Estimated by a model fitted to DFT

estimated HSE06 gives the nearest-neighbour configuration of the Li interstitial and the N_i defect in β-Ga2O3 (remark: shallow levels aren't counted) a +2/+1 level relative to the VBM of 1.99 eV.
ML-predicted HSE06 predicts that Hf on Al's site next to interstitial Ni in theta-Al2O3 (remark: shallow levels aren't counted) has a transition level above valence band (+3/+2) of 1.51 eV.
surrogate HSE06 gives the nearest-neighbour pair of Ge at a site normally held by Si and the B_Si substitutional defect in 3C-SiC (remark: shallow levels aren't counted) a 0/-1 charge-state transition energy above the VBM of 0.4 eV.
ML-predicted HSE06 gives the first-neighbour pair formed by substitutional Au on the Ge site and the Zr_Si substitutional defect in zinc-blende SiGe (an ordered alloy) (remark: shallow levels aren't counted) a transition level above valence band (0/-1) of 0.36 eV.